formula, method, remark, result
"Cmcm DyCl3(021) on F-43m BN(100), fit 2", ML-r2SCAN+rVV10 with HSE06 band edges, 4f levels left out, E_v(DyCl3) - E_v(BN) -1.80 eV
MgBr2(0001) [P-3m1]/BaSe(100) [Fm-3m] heterostructure, ML-r2SCAN+rVV10 with HSE06 band edges, -, E_v(MgBr2) - E_v(BaSe) -3.23 eV
BaHBr(001) [P4/nmm]/PbF2(110) [Fm-3m] heterostructure, ML-r2SCAN+rVV10 with HSE06 band edges, -, E_v(BaHBr) - E_v(PbF2) 1.64 eV
SiB3(110) [Imma]/Ag2SeO4(001) [Fddd] heterostructure, ML-r2SCAN+rVV10 with HSE06 band edges, -, E_v(SiB3) - E_v(Ag2SeO4) 0.74 eV
ScNiBi(110) [F-43m]/Ca2PI(10-14) [R-3m] heterostructure, ML-r2SCAN+rVV10 with HSE06 band edges, -, E_v(ScNiBi) - E_v(Ca2PI) 1.79 eV
NiTiO3(10-11) [R-3]/BaTiO3(110) [P4mm] heterostructure, ML-r2SCAN+rVV10 with HSE06 band edges, -, E_v(NiTiO3) - E_v(BaTiO3) 0.29 eV
Ga2O3(0001) [R-3c]/HfSiO4(110) [I41/amd] heterostructure, ML-r2SCAN+rVV10 with HSE06 band edges, -, E_v(Ga2O3) - E_v(HfSiO4) 1.30 eV
Ba3Nb2O8(01-12) [R-3m]/Mg3Nb6O11(10-10) [P-3m1] heterostructure, ML-r2SCAN+rVV10 with HSE06 band edges, -, E_v(Ba3Nb2O8) - E_v(Mg3Nb6O11) -3.87 eV
SrTiO3(100) [Pm-3m]/PdS(001) [P42/m] heterostructure, ML-r2SCAN+rVV10 with HSE06 band edges, -, E_v(SrTiO3) - E_v(PdS) -1.31 eV
NiF2(100) [P42/mnm]/ThO2(111) [Fm-3m] heterostructure, ML-r2SCAN+rVV10 with HSE06 band edges, -, E_v(NiF2) - E_v(ThO2) -0.76 eV
"SrN2O6(110) [Pa-3]/AgInS2(110) [I-42d] heterostructure, fit 2", ML-r2SCAN+rVV10 with HSE06 band edges, -, E_v(SrN2O6) - E_v(AgInS2) -3.46 eV
ZnAl2O4(110) [Fd-3m]/BaSnO3(100) [Pm-3m] heterostructure, ML-r2SCAN+rVV10 with HSE06 band edges, -, E_v(ZnAl2O4) - E_v(BaSnO3) -0.43 eV
R-3m NaErS2(0001) on P63mc ZnO(11-20), ML-r2SCAN+rVV10 with HSE06 band edges, 4f levels left out, E_v(NaErS2) - E_v(ZnO) 1.35 eV
Fm-3m LiH(100) on Pnma NiCO3(101), ML-r2SCAN+rVV10 with HSE06 band edges, -, E_v(LiH) - E_v(NiCO3) 1.98 eV
CaZn2P2(0001) [P-3m1]/BaSnO3(110) [Pm-3m] heterostructure, ML-r2SCAN+rVV10 with HSE06 band edges, -, E_v(CaZn2P2) - E_v(BaSnO3) 2.92 eV
BaF2(110) [Fm-3m]/Xe(111) [Fm-3m] heterostructure, ML-r2SCAN+rVV10 with HSE06 band edges, -, E_v(BaF2) - E_v(Xe) -0.35 eV
V2O5(001) [P21/m]/AgAuF4(100) [I4/mcm] heterostructure, ML-r2SCAN+rVV10 with HSE06 band edges, -, E_v(V2O5) - E_v(AgAuF4) -1.38 eV
KHoS2(10-14) [R-3m]/PbSe(110) [Fm-3m] heterostructure, ML-r2SCAN+rVV10 with HSE06 band edges, 4f levels left out, E_v(KHoS2) - E_v(PbSe) -1.22 eV
AlGaAs2(001) [P-4m2] [zincblende (100)]/LaAsTe(100) [Pnma] heterostructure, ML-r2SCAN+rVV10 with HSE06 band edges, -, E_v(AlGaAs2) - E_v(LaAsTe) -0.34 eV
"ZrOS(110) [P213]/CdCl2(0001) [R-3m] heterostructure, fit 2", ML-r2SCAN+rVV10 with HSE06 band edges, -, E_v(ZrOS) - E_v(CdCl2) 2.16 eV
I-42d CdSnAs2(101) on Pnma Sr3GeO(100), ML-r2SCAN+rVV10 with HSE06 band edges, -, E_v(CdSnAs2) - E_v(Sr3GeO) -0.51 eV
KMgF3(110) [Pm-3m]/AlInP2(100) [P-4m2] [zincblende (110)] heterostructure, ML-r2SCAN+rVV10 with HSE06 band edges, -, E_v(KMgF3) - E_v(AlInP2) -6.13 eV
I-42d MgGeP2(110) on Fm-3m LiF(100), ML-r2SCAN+rVV10 with HSE06 band edges, -, E_v(MgGeP2) - E_v(LiF) 5.35 eV
Fm-3m SrF2(111) on R-3m BaTiF6(10-10), ML-r2SCAN+rVV10 with HSE06 band edges, -, E_v(SrF2) - E_v(BaTiF6) 0.97 eV